Ba3Ge2Y6O16 (space group P-1, triclinic), Y–Ge exchange defect, charge: 0 / ML-r²SCAN / formation energy of a close antisite pair: 2.92 eV
phosphorus pentoxide (P2O5) (space group P4122, tetragonal), (112) slab, from the bulk band edges / ML-r²SCAN / ionization energy: 10.37 eV
BiPb4Sr3 (space group I4/mcm, tetragonal) / ML-r²SCAN / ΔEf: -0.65 eV/atom
Sn3Mg7BiLiO16 (space group P2, monoclinic), neutral V(Bi) center, μ_Bi at the Bi-rich limit / ML-r²SCAN / energy of formation: 8.70 eV
NdB3IrPt6 (space group I4mm, tetragonal) / ML-r²SCAN / bulk resistivity at room temperature: 30.2 uOhm cm
P4/nmm LaOCl(001) on P63mc GaN(11-20), fit 2 / ML-r2SCAN+rVV10 with HSE06 band edges / barrier height for holes going from LaOCl to GaN: -1.84 eV
Ir(111) deposited on W2B(101) / ML-r2SCAN+rVV10 (remark: this method failed a lab check) / work of separation: 5.57 J m⁻²
Zn3AgP2S10 (space group P1), S on Ag's site, in the growth that favours it most / ML-r2SCAN with HSE06 band edges (remark: further charges may be stable) / defect formation energy with EF halfway between the VBM and CBM: 1.05 eV